TaRhO4 (P21/c) by ML-HSE06 -> estimated E_g 2.34 eV
Ta2GeC (P63/mmc) by ML-PBEsol -> estimated E_g 0.00 eV
ZrPd3 (P63/mmc), diffusion of interstitial Pd, path: the easiest by ML-r2SCAN on a learned potential's paths -> barrier height for migration 0.45 eV
GaN with a Pm0.6Sc0.4O1.5 overlayer by ML-r2SCAN with hybrid band edges (remark: a learned potential made the glass; this method failed a lab check; 4f levels left out) -> band offset CBM(Pm0.6Sc0.4O1.5) − CBM(GaN) 1.44 eV
Ag2PbNpCl8 (P-1) by ML-HSE06 -> estimated E_g 2.24 eV
CoCrWO6 (P42nm) by ML-r2SCAN+U (remark: without LO-TO splitting) -> highest phonon wavenumber at q = 0 (without LO–TO splitting) 864 cm-1
Al5Pd4 (I4/mmm) by ML-r2SCAN, from the Fermi surface -> mean intraband plasma frequency 5.89 eV
LaGaIrO6(0001) (P-31c) by ML-r2SCAN -> surface energy σ 1.05 J m-2
ordered YNiGa0.5Al0.5 (Pm) by ML-r2SCAN -> ω_p 3.62 eV
Tl2SrTiS4 (I-42m) by ML-r2SCAN+rVV10 -> shear modulus μ 11.9 GPa
In0.4375Al0.5625As0.625P0.375/AlAs0.4375Sb0.5625 on InAs(001) by ML-HSE06 with spin–orbit coupling (remark: this method failed a lab check) -> band offset CBM(AlAs0.4375Sb0.5625) − CBM(In0.4375Al0.5625As0.625P0.375) 0.28 eV
Li2Rh2As (C2/c) by ML-r2SCAN -> estimated E_g 0.00 eV
amorphous Si24As5S71 by ML-r2SCAN+D3 (remark: a learned potential made the glass) -> formation energy E_f -0.47 eV/atom
GaP/Al0.5625Ga0.4375As0.4375Sb0.5625 on In0.3125Ga0.6875As(110) by ML-HSE06 with spin–orbit coupling (remark: this method failed a lab check) -> band offset VBM(GaP) − VBM(Al0.5625Ga0.4375As0.4375Sb0.5625) -0.53 eV
Ni (nickel) (Fm-3m), iridium dissolved at low concentration by ML-r2SCAN -> solution enthalpy referenced to the pure solute element 0.13 eV
ZrPt3 on top of In2AsP(110) by ML-r2SCAN -> γ_int 0.83 J m-2